Approximate values from a learned model for materials that may not exist:

| Formula | Space group | System | Method | Remark | Result |
|---|---|---|---|---|---|
| La3AlCrSe7 | P1 | - | ML-r²SCAN+rVV10 | - | average electron effective mass 5.6 mₑ |
| amorphous Si87Al13 oxide | - | - | ML-DFT-r2SCAN | a learned potential made the glass | energy of formation -2.93 eV/atom |
| Sr | Im-3m | dilute Cu solute | ML-DFT-r2SCAN | - | heat of solution ΔH_sol from the pure element 0.91 eV |
| SnTe2O6 | C2/m | - | ML-r²SCAN and r²SCAN+rVV10 | - | static dielectric constant ε_0 16.0 |
| Li in Ag at 400 K | - | - | ML-DFT-r2SCAN | - | grain-boundary segregation free energy ΔG_seg -0.10 eV |
| ZnAlPS | P3m1 | - | ML-DFT-r2SCAN | - | r2SCAN electronic dielectric constant 6.38 |
| BaFe2F7 | P-1 | - | ML-r²SCAN+U | - | hole effective mass 39 mₑ |
| amorphous W70Ta30 alloy | - | - | ML-DFT-r2SCAN | a learned potential made the glass | density 16.58 g/cm3 |
| Ta3Bi gate on HfO2 | - | - | ML-DFT-r2SCAN | a learned potential made the glass; this method failed a lab check | effective gate work function φ_m,eff 3.99 eV |
| a-Ge31As25Se44 | - | - | ML-DFT-r2SCAN | a learned potential made the glass | dielectric constant κ (static) 13.3 |
| amorphous S66La34 oxynitride with 20% N | - | - | an ML model of a learned potential | - | density 4.24 g/cm3 |
| Al2CS | P-4m2 | (112) surface | ML-r²SCAN+rVV10 | - | specific surface energy 1.55 J/m2 |
| YZr2Au3 | R-3m | - | ML-DFT-r2SCAN | - | bulk elastic modulus 119 GPa |
| In6Se7 | P2_1/m | Bi atom occupying a Se lattice site, in the growth limit that most favours this defect | ML-r²SCAN+rVV10 with HSE06 band edges | further charges may be stable | defect formation energy with E_F halfway between the VBM and CBM 0.83 eV |
| amorphous 62.8SiO2-16.3Ta2O5-20.9WO3 (mol%) | - | - | ML-r²SCAN with HSE06's shift | a learned potential made the glass; this method failed a lab check | estimated Tauc-plot optical bandgap 4.53 eV |
| amorphous SiO2/HfO2 with an oxide layer of Hg, at 3.6×10¹⁴ cations/cm² | - | - | ML-DFT-r2SCAN | a learned potential made the glass; this method failed a lab check; the HfO2 is largely crystalline | change in threshold voltage -0.661 V |
| Nb6Si6P4W4C5 | P4/mmm | - | ML-DFT-r2SCAN | - | ρ(300 K) 24.6 μΩ-cm |
| Sn (100)/B2O3 (01−11) stack | - | - | ML-r²SCAN+rVV10 with HSE06 band edges | - | Schottky barrier height for electrons 3.02 eV |
| ZnTaMo3O8 | P21 | - | ML-r²SCAN+U | - | formation energy -2.20 eV/atom |
| La2Be3I12 | C2/c | (110) surface | ML-r²SCAN+rVV10 | - | ionization potential 6.58 eV |
| a-As59Sb7S34 | - | - | ML-r²SCAN+D3 | a learned potential made the glass | estimated E_g (without band tails) 1.54 eV |
| α-Ga2O3 (0001)–WNi4 interface | - | - | ML-DFT-r2SCAN | - | interface energy per unit area 2.14 J/m2 |
| La2YScBeZn7Se14 | P-4 | - | ML-r²SCAN+rVV10 | without LO-TO splitting | maximum zone-center phonon frequency (no LO-TO splitting) 392 cm⁻¹ |
| Ca3Hf3Tl4Ag6Mo2O24 | P-1 | - | ML-DFT-HSE06 | - | electronic part of the relative permittivity (ε_el) 5.02 |